At the ML-r²SCAN level, a (0001) slab of BaGa2As2O7 in R32, no. 155 (from the bulk band edges) shows an ionization potential (IP) of 4.74 eV.

According to ML-r2SCAN+rVV10 with HSE06 band edges, Fd-3m YNi2(111) on I4mm BaSrTi2O6(110) [perovskite (100)] (remark: this method failed a lab check) has an n-SBH of 0.07 eV.

According to ML-G0W0 with spin-orbit coupling, CaMgZnAs2 in P3m1, no. 156 has an estimated band gap Eg of 1.71 eV.

At the ML-r²SCAN level, a (103) slab of layered perovskite Na2La2Ti3O10 (from the bulk band edges) shows an ionization potential (IP) of 5.75 eV.

According to an ML model of a dielectric-dependent hybrid with spin–orbit coupling, Sr0.5Ba0.5TiO3/KNb0.25Ta0.75O3 on SrTiO3(001) (remark: this method failed a lab check) has a valence band offset of Ba0.5Sr0.5TiO3 with respect to KTa0.75Nb0.25O3 of 0.49 eV.

According to ML-r²SCAN, the interface between Ti3Cu4 and 4H-SiC(000-1) has a specific interfacial energy of 1.10 J m-2.

At the ML-r2SCAN+rVV10 level, Ce(001) on Hf-ended SrHfO3(010) (orthorhombic perovskite structure) (remark: this method failed a lab check) shows an ideal work of separation of 1.82 J m-2.

According to ML-HSE, AgAlP2O6 in C2, no. 5 has a high-frequency dielectric constant of 2.81.

According to ML-HSE06 with spin–orbit coupling, CdTe0.9375Se0.0625/AlSb0.9375As0.0625 on ZnTe(001) (remark: this method failed a lab check) has a valence band offset of CdSe0.0625Te0.9375 with respect to AlAs0.0625Sb0.9375 of -0.18 eV.

According to ML-r2SCAN with HSE06 band edges, the interface between YRh and gallium nitride (0001) (remark: this method failed a lab check) has an n-SBH of 0.80 eV.

At the ML-r²SCAN level, SbZr on amorphous HfO2 with 4.5 O/nm² between them (remark: a learned potential made the glass; this method failed a lab check) shows a Φm,eff of 3.91 eV.

According to ML-r²SCAN, H7C6SN in C2/c, no. 15 has a high-frequency dielectric constant of 3.06.

At the ML-RPBE level, a (10-10) slab of Sr2Au3Ga6 in P-62m, no. 189 shows a RPBE adsorption energy of S of -1.43 eV.

According to ML-r2SCAN+rVV10, SrVO3F in P-62c, no. 190 has an average electron effective mass of 5.6 mₑ.

According to ML-r2SCANh, NaLi2LaP2 in P-3m1, no. 164 has a high-frequency dielectric constant of 8.4.

According to ML-r2SCAN+rVV10 with HSE06 band edges, monolayer WSe2 on TaS2 (remark: this method failed a lab check) has an n-SBH of 1.94 eV.

According to ML-r²SCAN, Tm2Sc6Ta4P9 in Pm, no. 6 has an intraband plasma frequency of 2.28 eV.

According to ML-r2SCAN+rVV10, a-Sn0.42Si0.29In0.2Al0.09O1.855 (remark: a learned potential made the glass) has a per-atom formation energy of -2.20 eV per atom.

According to ML-r²SCAN, a (21-30) slab of RbZnSb in P-6m2, no. 187 has an ionization potential (IP) of 3.51 eV.

At the ML-HSE level, In3Ru3WS3O21 in Cc, no. 9 shows an estimated band gap Eg of 1.27 eV.

At the ML-r²SCAN level, Zn7Cu8Mo6W6O48 in C2/m, no. 12 shows an enthalpy of formation of -1.79 eV per atom.

According to ML-r²SCAN, EuAu in Pm-3m, no. 221 has an intraband plasma frequency of 4.61 eV.

At the ML-r²SCAN level, a (001) slab of MgZr3N4 in I4/mmm, no. 139 shows an electron work function of 2.09 eV.

At the ML-r2SCAN+rVV10 level, a (111) slab of NaNH2 in P2_1/m, no. 11 shows a surface energy σ of 0.26 J m-2.

According to an ML model of the study of adsorption in HSE06+D4 (starting from r2SCAN's structures), a (010) slab of Mn4GeB5 in Cmcm, no. 63 has an adsorption energy E_ads of OH calculated using HSE06 with the D4 dispersion correction of 0.02 eV.

At the ML-r2SCAN+rVV10 level, HfSc2TiSbP in I4mm, no. 107 shows an enthalpy of formation of -1.00 eV per atom.

At the ML-r²SCAN level, B in Ru at 550 K shows a free energy change per solute atom on segregation from the bulk to grain boundaries of -1.67 eV.

According to ML-r2SCAN+rVV10 with HSE06 band edges, the interface between nickel(111) and tungsten trioxide (010) has an n-SBH of -0.02 eV.

At the ML-r2SCAN with HSE06 band edges level, the interface between niobium carbide and zinc oxide (000-1) (remark: this method failed a lab check) shows an n-SBH of 0.08 eV.

At the ML-r2SCAN+rVV10 level, Ge8I14O12Sr2 in P2_1/c, no. 14 (remark: without LO-TO splitting) shows a top zone-centre optical mode of 878 cm^-1.

At the ML-r²SCAN level, Y7TcSi8O28 in P1, no. 1 (remark: without LO-TO splitting) shows a top zone-centre optical mode of 1076 cm^-1.

At the ML-r²SCAN level, Pr3Y6Ga11FeNi3 in P4_2/nnm, no. 134 (remark: without LO-TO splitting) shows a top zone-centre optical mode of 234 cm^-1.